Wherever a method is named below, the value is a machine-learned estimate of what it would give, not a calculation or measurement. Some random noise has been added.

The ML-hybrid DFT (HSE06) binding energy (positive if they attract) (between neutral defects) for As on Si's site next to Cr on Si's site in diamond cubic Si (Fd-3m) is about 1.53 eV.
We consider the Pd_i defect added to a monovacancy with four Mg substituted in its first shell in Ge, for which the ML-hybrid DFT (HSE06) interstitial trapping energy (energy before capture minus energy after, neutral charge states throughout) is 2.24 eV.
At the ML-hybrid DFT (HSE06) level, the total binding energy (energy released on assembling the neutral cluster from isolated neutral defects) for the InBeV cluster in diamond-cubic Ge (Fd-3m) is 2.0 eV.
Note that the ML-hybrid DFT (HSE06) binding energy of the added interstitial for diamond cubic Si (Fd-3m) containing one Ni atom in an interstitial position attached to a vacancy whose nearest neighbours include three Be (remark: all defects neutral) is 1.54 eV.
